Properties predicted by machine learning for materials that may not exist (not simulated directly)

We ran ML-r²SCAN+rVV10 on a neutral Re vacancy in Li2ReI6 in P-31m (Re-rich) and found that its E$_{form}$ is 2.59 eV. When a (311)-oriented surface of Ca$_{2}$Au$_{5}$Ga$_{4}$ in Fmmm is calculated with ML-r²SCAN, the γ$_{surf}$ is 0.77 J m-2. We ran ML-r²SCAN on GaAs(001) with a TiGe$_{2}$ overlayer and found that its interfacial energy is 0.92 J m-2. When Li-terminated LiAlO$_{2}$(101) covered by CuPd(110) is calculated with ML-r²SCAN+rVV10 with HSE06 band edges, the Schottky barrier height for electrons is 3.12 eV. When Ba$_{4}$In$_{2}$O$_{7}$ in Cmcm is calculated with ML-r²SCAN+rVV10, the effective mass (holes) is 1.36 m₀. When Pm-3m SrZrO3(110) on Pnnm FeSe2(101) is calculated with ML-r²SCAN+rVV10 with HSE06 band edges, the valence band offset E$_{v}$(SrZrO$_{3}$) − E$_{v}$(FeSe$_{2}$) is -2.30 eV. When Ti$_{5}$Pd$_{2}$Au$_{3}$In$_{3}$Sn$_{2}$ in Imm2 is calculated with ML-HSEsol, the predicted band gap E$_{g}$ is 0.61 eV. When melt-quenched amorphous Fe$_{52}$Ni$_{23}$Y$_{15}$Zr$_{10}$ is calculated with ML-r²SCAN (remark: a learned potential made the glass), the formation energy per atom (E$_{form}$) is 0.00 eV atom⁻¹. We ran ML-r²SCAN on ZnSc$_{5}$S$_{8}$ in I$\bar{4}$m2 and found that its E$_{form}$ is -2.01 eV atom⁻¹. When Na$_{2}$ZnF$_{4}$ in Pnma (at 300 K) is calculated with ML-r²SCAN+rVV10, the isotopically pure lattice thermal conductivity is 2.04 W/mK. When Y6IrBr10 in P-1 is calculated with ML-r²SCAN+rVV10, the E$_{form}$ is -1.87 eV atom⁻¹. We ran ML-r²SCAN+U+rVV10 on Pt$_{2}$Br$_{3}$F in C2/m and found that its predicted band gap E$_{g}$ is 1.35 eV. When a (110)-oriented surface of RbGeSN in Ima2 is calculated with ML-r²SCAN, the ionisation energy is 3.78 eV. When a (001)-oriented surface of LaAgTiO$_{4}$ in P4/nmm (from the bulk band edges) is calculated with ML-HSE06, the ionisation energy is 6.46 eV. When the LiCl(100)/GeSb$_{2}$Te$_{4}$(0001) heterojunction is calculated with ML-r²SCAN+rVV10 with HSE06 band edges, the valence band offset E$_{v}$(LiCl) − E$_{v}$(GeSb$_{2}$Te$_{4}$) is -3.26 eV. When HfNbCAs in P6$_{3}$mc is calculated with ML-r²SCAN, the predicted band gap E$_{g}$ is 0.00 eV.